Estimates, from a fitted model

For each compound: ML-estimated thermal conductivity [W/(cm K)]; ML-estimated energy of formation [eV/at.]; ML-estimated highest phonon frequency ω_max [wavenumbers]
Cu3 Ni1 Sn3 = 0.42 -0.13 240
Nd1 O9 V3 = 0.025 -2.7 978
Lu4Zr3S12 (P1) = 0.014 -2.0 376
Nb2 Ni1 S6 (C2/m, #12) = 0.070 -0.9 434
Bi2 Mg2 Nd1 = 0.037 -0.65 231
Br3 Os1 = 0.027 -0.36 260
Ag1 B4 Cl1 O6 = 0.025 -2.2 1678
Bi1 Cu1 Ge1 O1 (P4/nmm, #129) = 0.10 -0.53 459
Zr3ClO4 = 0.041 -3.1 638
As3 S13 Tl9 W2 = 0.0041 -0.40 445
Se3 Sn1 (P-421m, #113) = 0.014 -0.34 253
Al3 Ba4 O10 Pr1 = 0.014 -3.4 829
Cs1 Ge1 O5 Ta1 = 0.018 -2.5 985
Dy1 F5 Tl2 = 0.010 -3.0 430
La1 Li1 O1 S1 = 0.034 -2.7 523
Cd1 Li1 Sb1 = 0.031 -0.44 231
Cr0.95In0.05GeTe3 = 0.015 -0.28 298
InP0.84Sb0.16 = 0.10 -0.30 322
O3Pd3Al4 = 0.19 -1.8 566
Ba5 Cr2 Sb6 = 0.011 -0.9 238
Tb1.98Ni0.02O3 = 0.059 -3.8 598
Eu3SO6Cl3 = 0.027 -2.8 855
Al10 Fe7 O25 = 0.10 -2.7 783
Eu1 Li1 O2 = 0.048 -2.9 536